Properties predicted by machine learning for possibly hypothetical materials

Mn₅Nb₃Cu₂Pt₃N₂ (space group Amm2, orthorhombic), (100)-oriented surface by ML-r²SCAN → surface energy 1.90 J/m²
Zr₈Si₁₅ (space group P2₁/m, monoclinic), (101)-oriented surface by ML-r²SCAN → surface energy 1.60 J/m²
K₃Cr₂P₃S₁₂ (space group P2₁/c, monoclinic), (011)-oriented surface by ML-r²SCAN → surface energy 0.18 J/m²
Zr2Fe2BAu (space group Fd-3m), (100) surface by ML-r²SCAN → surface energy 2.10 J/m²
CaZn₈Ge₇Sb₁₆ (space group I4̄, tetragonal), (103)-oriented surface by ML-r²SCAN → surface energy 0.53 J/m²
ScRh₃P₂ (space group C2/m, monoclinic), (101̄)-oriented surface by ML-GGA-PBEsol → surface energy 1.75 J/m²
SrGa₂O₄ (space group Ama2, orthorhombic), (110)-oriented surface by ML-r²SCAN+rVV10 → surface energy 1.34 J/m²
LaCuOTe (space group P4/nmm, tetragonal), (102)-oriented surface by ML-r²SCAN → surface energy 0.51 J/m²
TiVB₄ (space group P6/mmm, hexagonal), (101̄2)-oriented surface by ML-r²SCAN+rVV10 → surface energy 3.03 J/m²
LiB12 (space group Fm-3m), (100) surface by ML-r²SCAN → surface energy 1.87 J/m²
CaCu6Al6 (space group Immm), (001) surface by ML-r²SCAN → surface energy 1.43 J/m²
Pd6AgAu5 (space group Cmmm), (010) surface by ML-r²SCAN → surface energy 1.34 J/m²